Machine-learned estimates follow: all values approximate what the named method would give, and none is a calculation or measurement. Some random noise has been added.

Entry for the Sb-on-Be substitution next to an empty O lattice site in wurtzite BeO: estimated HSE06 pairing energy (isolated neutral defects minus neutral pair, positive if bound) = 3.93 eV.
Evaluating the defect-defect binding energy for a single Ca atom replacing Si with an empty C lattice site as its nearest neighbour in SiC (P63mc) (remark: all defects neutral) with estimated HSE06 gives 5.2 eV.
For a system consisting of a complex of a single Sc interstitial and Li occupying one Sc site at nearest-neighbour separation in bixbyite Sc2O3, the estimated HSE06 neutral-pair binding energy is 7.1 eV.
The estimated HSE06 data give the binding energy (cost of moving the two defects far apart, all species neutral) for a single Au interstitial immediately neighbouring S substituting for F in fluorite CaF2 as about 2.1 eV.
This section concerns a complex of interstitial F and the Mn_i defect at nearest-neighbour separation in InP (F-43m), whose pairing energy (isolated neutral defects minus neutral pair, positive if bound) in estimated HSE06 is 1.6 eV.
For the defect formed when the Ga vacancy captures an extra F atom between lattice sites in zinc-blende GaAs, the neutral-pair binding energy at the estimated HSE06 level of theory is 1.7 eV.
The predicted binding energy (separated minus paired, all defects neutral) for a single Sc interstitial and the Li_i defect on neighbouring sites in zinc-blende GaAs, using estimated HSE06, is about 0.3 eV.
For a system consisting of Re at a site normally held by Sn adjacent to vanadium on the Sn sublattice in rutile SnO2, the estimated HSE06 defect binding energy (pair and separate parts all uncharged, positive means bound) is 1.8 eV.
Note on the first-neighbour pair formed by one S atom in place of a host Te atom and Ti at an interstitial site in CdTe: pair binding energy (neutral charge states, negative if unbound) with estimated HSE06 is 0.8 eV.
Within the estimated HSE06 approximation, the neutral-state binding energy for the nearest-neighbour pair of the S_i defect and the Ru interstitial in LaAlO3 (R-3c) takes the value 3.6 eV.
The binding energy (neutral pair relative to its separate neutral parts, positive if bound) that estimated HSE06 assigns to the nearest-neighbour configuration of Zr on the In sublattice and the N interstitial in In2O3 is 2.2 eV.
For the neutral-pair binding energy (positive when the pair is more stable than its separate neutral parts) for the 1NN complex of Br occupying one As site with the S-on-As substitution in InGaAs2, the estimated HSE06 value is 0.3 eV.
The defect-pair binding energy for Ru substituting for C and an interstitial W atom on neighbouring sites in diamond (remark: all defects neutral), according to estimated HSE06, is 4.0 eV.
For a defect pair in HfSiO4 with an interstitial W atom next to Zr at an interstitial site, the pair binding energy (energy of the isolated neutral defects minus that of the neutral pair) expected from estimated HSE06 is 1.0 eV.
The predicted neutral complex binding energy for the 1NN complex of a single Ag interstitial with a single H interstitial in 4H-SiC, using estimated HSE06, is about 2.3 eV.
At the estimated HSE06 level, the binding energy (energy released when two neutral defects form a neutral pair) for Br substituting for O paired with a single C interstitial at nearest-neighbour distance in cuprite Cu2O is 1.19 eV.
With estimated HSE06, the binding energy (neutral pair relative to its separate neutral parts, positive if bound) for the 1NN complex of Co at an interstitial site with an extra Ru atom between lattice sites in SnO (P4/nmm) is 0.24 eV.
